Rough figures, taken from calculations and perturbed at random

* alpha-quartz SiO2 [P3221], C on Si's site next to Ge on Si's site: approximate HSE06 binding energy (attraction positive) for C_Si(0) + Ge_Si(0) → C_Si–Ge_Si(0) 0.74 eV
* anatase TiO2 [I41/amd], Mg_Ti substitution paired with yttrium in place of one titanium atom: approximate HSE06 fixed-charge binding energy for Mg_Ti(-2) + Y_Ti(-1) → Mg_Ti–Y_Ti(-3) -0.14 eV
* diamond cubic Si [Fd-3m], Te_Si substitutional defect adjacent to an empty Si lattice site: approximate HSE06 (remark: the host may rearrange around v_Si(-2)) reaction energy gain for Te_Si(0) + v_Si(-2) → Te_Si–v_Si(-2) 2.78 eV
* wurtzite AlN, Be occupying one Al site and Si on the Al sublattice side by side: approximate HSE06 complex binding energy, Be_Al(-1) + Si_Al(+1) → Be_Al–Si_Al(0) 0.52 eV
* monoclinic ZrO2, F substituting for O next to Sr replacing a Zr atom: approximate HSE06 (remark: the host may rearrange around F_O–Sr_Zr(+2); the host may rearrange around Sr_Zr(0)) binding energy (positive if they attract) (F_O(+1) + Sr_Zr(0) + h⁺ → F_O–Sr_Zr(+2)) 1.33 eV
* β-SiC, hydrogen atom at an interstitial site beside substitutional boron on the carbon sublattice: approximate HSE06 Fermi-level-dependent binding energy at the valence band's top 0.63 eV
* rutile GeO2, As_Ge-V_Ge complex: approximate HSE06 (remark: As_Ge–v_Ge can rearrange into a lower defect; v_Ge can rearrange into a lower defect) stabilization energy of the pair in As_Ge(+1) + v_Ge(-3) → As_Ge–v_Ge(-2) 1.71 eV
* crystalline InGaZnO4, with Ga and Zn ordered in rows, complex of Mg substituting for Zn and a V_O vacancy: approximate HSE06 neutral complex dissociation energy -0.44 eV
* wurtzite GaN, Be_i defect next to Li occupying one Ga site: approximate HSE06 (remark: Li_Ga–Be_i(0) can rearrange into a lower defect; Li_Ga–Be_i(0) is lower with its parts further apart; Li_Ga–Be_i can rearrange into a lower defect) complex binding energy with E_F at the conduction band's bottom 3.84 eV
* HfSiO4 [I41/amd], F on O's site next to Ti on Hf's site: approximate HSE06 fixed-charge binding energy (q = +1) 0.43 eV
* tetragonal SrTiO3 [I4/mcm], nearest-neighbour configuration of H at an interstitial site and the Na_Sr substitutional defect: approximate HSE06 (remark: sensitive to the host's soft mode; the perfect host can distort, which the reference lacks) binding energy evaluated at mid-gap 0.02 eV
* HfO2 [Pca21], Si atom occupying a Hf site beside Mg substituting for Hf: approximate HSE06 (remark: the host may rearrange around Mg_Hf–Si_Hf(0); the host may rearrange around Mg_Hf(0)) E_B (neutral) 1.72 eV
* bixbyite Y2O3, nearest-neighbor pair of a vacant Y site and N on the O site: approximate HSE06 defect-pair binding energy for N_O(+2) + v_Y(-1) → N_O–v_Y(+1) 5.35 eV
* cubic BN, C on N's site next to C on N's site: approximate HSE06 binding energy (positive if they attract) (Fermi level at the valence band's top) 0.66 eV
* zinc-blende GaSb [F-43m], V_Sb-H_i complex: approximate HSE06 (remark: v_Sb–H_i(-1) can rearrange into a lower defect; v_Sb–H_i can rearrange into a lower defect; v_Sb can rearrange into a lower defect; the host may rearrange around H_i(-1)) binding energy for v_Sb(0) + H_i(-1) → v_Sb–H_i(-1) 1.46 eV
* diamond-cubic Ge [Fd-3m], Sn on the Ge site beside Sb in place of one Ge atom: approximate HSE06 binding energy (positive if they attract) (Fermi level at the valence band's top) 0.01 eV